Estimates, from a fitted model

Columns: ML-estimated fundamental gap [eV]; ML-estimated zero-frequency dielectric constant; ML-estimated highest phonon frequency [cm⁻¹]; ML-estimated Debye characteristic temperature [kelvins]
Pd(TaO3)2 = 2.14 29 877 426
Sr3Sm2N4 = 1.53 24 514 323
Ga1.6Al0.4Te3 = 1.21 13 349 196
Sn3MgNb2O9 = 2.56 36 801 338
RbSr3BiAs2S10 = 1.90 14 442 225
Ga1.98Al0.02CuCl8 = 3.18 4.2 468 165
SrF2Ge2O4 = 5.24 9 884 426
SrLaAgS3 = 2.71 14 269 260
BaY2S4 (Fd-3m) = 2.90 13 322 293
RbH2(ClO3)3 (P1) = 7.68 5.0 1735 228
BaNiI4 = 1.77 8 202 124
Rb2NaTbCl6 = 6.56 7.1 277 197
Sr2CaO2Cl2 = 5.74 11 446 338
Sr0.04Yb1.96S3 = 2.17 15 300 261
RbCd(BSe2)3 = 2.58 7.8 830 157
Ce4Sc2Ta4S13N4 = 1.33 29 586 298